ScBe8Ni2Pt2 (I4/m) / ML-r²SCAN / shear modulus: 92 GPa
Sc6NiTe2 (P-62m) / ML-r²SCAN (remark: without LO-TO splitting) / top zone-centre optical mode: 251 cm^-1
Ta2AlC(0001) [P63/mmc]/AgInTe2(110) [I-42d] interface / ML-r²SCAN+rVV10 with HSE06 band edges (remark: this method failed a lab check) / φBn: -0.2 eV
70.1ZnO·29.9Lu2O3 glass / ML-r²SCAN with HSE06's shift (remark: a learned potential made the glass; this method failed a lab check) / estimated optical band gap (Tauc): 3.3 eV